# Estimates from a network trained on simulations for real and hypothetical materials (not calculations)

| formula | space group | method | result |
|---|---|---|---|
| PuLa3Br3 | I4132 | ML-r2SCAN+rVV10 | volume 31.6 Å³ per atom |
| rhombohedral Sc3Cu8Ba | R3m, rhombohedral | ML-r2SCAN | maximum plasma frequency 3.62 eV |
| Ba2V3O8(OH) | P21/m | ML-HSE06 | electronic part of the polarisability (α_el) 23.0 Å³ per formula unit |
| C14 Laves phase TbRe2 | - | ML-r2SCAN | elastic modulus c13 162 GPa |
| hexagonal Tl2PoAsI6F | P63mc, hexagonal | ML-r2SCAN+rVV10 shifted to the HSE06 gap | refractive index at 589 nm (E ⊥ c) 3.57 |
| trigonal Cs2LiAlH6 | P-3m1, trigonal | ML-r2SCAN shifted to the HSE06 gap | predicted absorption threshold measured from the band-gap energy 0.839 eV |
| orthorhombic LaRhSi2 (1 1 0) surface | Cmcm, orthorhombic | ML-r2SCAN | average surface stress (f_xx + f_yy)/2 (positive in tension) 1.54 N/m |
| AgInSiS4 | I-4 | ML-HSE06 | RI 2.27 |